# Predictions of a model fitted to DFT

Calculations on the hexagonal LaCu2(0001)/orthorhombic ScAlN2(110) [wurtzite (10-10)] interface, lattice match 4 with ML-r2SCAN+rVV10 with HSE06 band edges (remark: this method failed a lab check) yield an n-type Schottky barrier of 1.82 eV.
With ML-r²SCAN, we obtain for a solid solution of bismuth in copper at a temperature of 900 K a Gibbs energy of GB segregation of -1.00 eV.
Calculations on the (0 1 0) surface of cesium iron telluride (CsFe4Te4) (Imm2, No. 44) (from the bulk band edges) with ML-r2SCAN+rVV10 yield an ionisation energy of 4.10 eV.
With ML-r2SCAN+rVV10, we obtain for the (11-23) surface of palladium gold telluride (Pd3AuTe6) (R3, No. 146) a vacuum work function of 4.95 eV.
With ML-HSE, we obtain for an O vacancy in calcium lanthanum scandium oxide (CaLaScO4) (Pca21, No. 29) (remark: further charges may be stable) an E(+1/0) - E_VBM of 4.22 eV.
With ML-HSE06 with spin-orbit coupling, we obtain for Zn2Co3Sb3As2 (P-3m1, No. 164) a predicted E_gap of 0.00 eV.
Calculations on orthorhombic Sr2Nb2O7(010) with an InSe(0001) [P63/mmc] overlayer with ML-r2SCAN+rVV10 (remark: this method failed a lab check) yield an interface separation energy of 0.29 J/m2.
Calculations on a neutral La vacancy in lanthanum gallium oxide (LaGa6O11) (Cmcm, No. 63) (La-rich growth conditions) with ML-r2SCAN+U yield an E_f of 13.53 eV.